Estimated by a model fitted to DFT

Zn occupying one Mo site in the first coordination shell of Te on the S sublattice in bulk 2H-MoS2 was studied in surrogate HSE06 (remark: shallow levels aren't counted), where its ε(0/-1) − E_V equals 0.4 eV.
Within ML-HSE06, the Si_Ga-Sr_Ga pair in hexagonal GaN (remark: shallow levels aren't counted) is found to have a position of the +1/0 level above the VBM of 0.39 eV.
Fe at an interstitial site in the first coordination shell of Be at an interstitial site in monoclinic HfO2 (space group P21/c) was studied in ML-predicted HSE06 (remark: shallow levels aren't counted), where its E(+3/+2) − E_VBM equals 2.91 eV.
Bi on Si's site next to interstitial vanadium (V, which isn't a vacancy) in diamond cubic Si (space group Fd-3m) was studied in estimated hybrid DFT (HSE06) (remark: shallow levels aren't counted), where its double donor level (+/2+) above E_v equals 0.57 eV.
A single La vacancy next to the P_O substitutional defect in hexagonal La2O3 (space group P-3m1) was studied in estimated HSE06 (remark: shallow levels aren't counted), where its thermodynamic charge transition level (+2/0) from the valence band equals 2.9 eV.
The nearest-neighbour configuration of Y substituting for Si and an extra Na atom between lattice sites in α-quartz SiO2 was studied in ML-HSE06 (remark: shallow levels aren't counted), where its transition level for +1/0 relative to the VBM equals 1.23 eV.
Within ML-predicted HSE06, the V_C-Cr_i pair in C (space group Fd-3m) (remark: shallow levels aren't counted) is found to have a E(0/-1) − E_VBM of 3.36 eV.
Within ML-predicted HSE06, C on Si's site next to Ca on Si's site in β-Si3N4 (remark: shallow levels aren't counted) is found to have a ε(+1/0) above the valence band maximum of 0.64 eV.
B on the Al sublattice as a nearest neighbour of the Sn-on-Al substitution in alpha-Al2O3 was studied in ML-predicted HSE06 (remark: shallow levels aren't counted), where its -1/-3 level, VBM-referenced equals 7.45 eV.
The Ag_Ga-P_O complex in β-Ga2O3 was studied in estimated HSE06 (remark: shallow levels aren't counted), where its transition level above valence band (+1/-1) equals 2.8 eV.
An interstitial Li atom next to the H_i defect in rutile GeO2 was studied in surrogate HSE06 (remark: shallow levels aren't counted), where its +2/0 charge-state transition energy above the VBM equals 3.61 eV.
Beryllium replacing a cerium atom next to interstitial cobalt in ceria (CeO2) was studied in ML-HSE06 (remark: shallow levels aren't counted), where its ε(+3/+2) referenced to the valence band edge equals 0.93 eV.
Within ML-predicted HSE06, the 1NN complex of C occupying one Zn site with Fe on the Zn sublattice in wurtzite ZnO (remark: shallow levels aren't counted) is found to have a +2/0 level, VBM-referenced of 2.25 eV.
Within ML-HSE06, the first-neighbour pair formed by one C atom in an interstitial position and one Na atom in an interstitial position in 4H-SiC (remark: shallow levels aren't counted) is found to have an energy of the +2/+1 transition above the valence band top of 0.88 eV.
Within estimated HSE06, the Ca_In-Sn_In pair in bixbyite In2O3 (remark: shallow levels aren't counted) is found to have a +1/0 charge-state transition energy above the VBM of 0.36 eV.
Within surrogate HSE06, C on Zn's site next to P on Zn's site in ZnTe (space group F-43m) (remark: shallow levels aren't counted) is found to have a E(-1/-3) − E_VBM of 2.08 eV.
A Cu_i interstitial paired with interstitial N in diamond-cubic Ge was studied in ML-estimated HSE06 (remark: shallow levels aren't counted), where its thermodynamic +1/0 level above the valence band equals 0.09 eV.